{"formula": "Ni24Cu8Te31Se", "sg": "R3m", "xc": "ML-HSEsol", "predicted band gap [eV]": 0.00}
{"formula": "cubic Ca₂Th₂C₃", "sg": "I2₁3", "xc": "ML-hybrid DFT (HSE06)", "predicted band gap [eV]": 1.01}
{"formula": "monoclinic FrCsHfO₃", "sg": "C2/c", "xc": "ML-hybrid DFT (HSE06)", "predicted band gap [eV]": 4.70}
{"formula": "trigonal SrCaIn₄As₄", "sg": "P-3m1", "xc": "ML-hybrid DFT (HSE06)", "predicted band gap [eV]": 0.41}
{"formula": "SmCrSe4Cl", "sg": "C2/m", "xc": "ML-hybrid DFT (HSE06)", "remark": "4f levels left out", "predicted band gap [eV]": 0.17}
{"formula": "rhombohedral CuSiO₂", "sg": "R-3m", "xc": "ML-DD-RSH-CAM with spin-orbit coupling", "predicted band gap [eV]": 3.27}
{"formula": "monoclinic EuTlSnC₂O", "sg": "P2₁/m", "xc": "ML-HSE06+D3", "predicted band gap [eV]": 0.00}
{"formula": "orthorhombic Ba₁₂Sr₇ZrZnO₃₇", "sg": "Pbcm", "xc": "ML-hybrid DFT (HSE06)", "predicted band gap [eV]": 4.20}
{"formula": "monoclinic NpZrO₄", "sg": "C2/m", "xc": "ML-hybrid DFT (HSE06)", "predicted band gap [eV]": 3.18}
{"formula": "monoclinic Cs₂ZrI₄Cl₂", "sg": "C2/m", "xc": "ML-hybrid DFT (HSE06)", "predicted band gap [eV]": 2.73}
{"formula": "monoclinic CsCoS₂", "sg": "C2/c", "xc": "ML-HSEsol", "predicted band gap [eV]": 1.88}
{"formula": "cubic CaPd₄Ag", "sg": "F-43m", "xc": "ML-hybrid DFT (HSE06)", "predicted band gap [eV]": 0.00}
{"formula": "trigonal CsAu₃S₂", "sg": "P-3m1", "xc": "ML-hybrid DFT (HSE06)", "predicted band gap [eV]": 2.62}
{"formula": "orthorhombic YSc₄As₅", "sg": "Immm", "xc": "ML-hybrid DFT (HSE06)", "predicted band gap [eV]": 0.00}
{"formula": "Ca4Zr3TiO12", "sg": "I4mm", "xc": "ML-hybrid DFT (HSE06)", "predicted band gap [eV]": 4.64}
{"formula": "monoclinic La₃CoAl", "sg": "C2/m", "xc": "ML-hybrid DFT (HSE06)", "predicted band gap [eV]": 0.00}